Compound & Symmetry & System & Theory & Remark & Result \\
\hline
monoclinic Sc$_{3}$Na$_{2}$Te$_{6}$ & C2/m & - & ML-r2SCAN meta-GGA & without LO-TO splitting & highest optical phonon frequency at Γ 235 cm⁻¹ \\
CaV(TaO3)2 & Cmc21 & - & ML-r2SCAN+U & - & modulus of elasticity in shear 77 GPa \\
monoclinic Th$_{2}$CeBa$_{3}$N$_{6}$ & C2/m & - & ML-HSE06+D3 & - & predicted band gap 1.2 eV \\
tetragonal ZnBeSe$_{2}$ & I$\bar{4}$2d & - & ML-r2SCAN meta-GGA & - & r2SCAN-calculated ε$_{inf}$ 6.0 \\
MgSiAsP & Cc & (010) surface & ML-r2SCAN+rVV10 & - & ionization potential (IP) 5.6 eV \\
orthorhombic manganous sulfide (MnS) & Pnma & Sc at the Mn position (Sc$_{Mn}$) & ML-r2SCAN+rVV10 with HSE06 band edges & further charges may be stable & trap level E$_{t}$ − E$_{v}$ (+1/0) 2.4 eV \\
monoclinic Sc$_{4}$Y$_{4}$Sr$_{3}$BaO$_{16}$ & C2/m & - & ML-r2SCAN meta-GGA & - & hole effective mass 2.4 m₀ \\
rhombohedral CrAlGa$_{2}$O$_{6}$ & R3 & - & ML-r2SCAN+U & - & hole effective mass 5 m₀ \\